Estimates for ideal, clean interfaces

| crystal | method | remark | work of separation W_sep [J m-2] |
|---|---|---|---|
| AlF₃(10-14) covered by Pd₃Sn(110) | ML-estimated r2SCAN+rVV10 | this method failed a lab check: work of separation | 0.55 |
| NiSi₂(111) covered by Zr(10-11) | ML-estimated r2SCAN+rVV10 | - | 3.76 |
| MoC(11-20) covered by PdGe(101) | ML-estimated r2SCAN+rVV10 | - | 2.96 |
| Au(111) covered by ScNi₂(100) | ML-estimated r2SCAN+rVV10 | - | 3.31 |